Estimates for ideal, clean interfaces

1. tetragonal Ca$_2$ZnN$_2$(001)/β-TeO$_3$(01-12) interface: ML-estimated r2SCAN+rVV10 interfacial work of separation 3.1 J/m²
2. Fm-3m Al(111) on I4/mmm Sr4P2O(101): ML-estimated r2SCAN+rVV10 (remark: this method failed a lab check: work of separation) interfacial work of separation 1.07 J/m²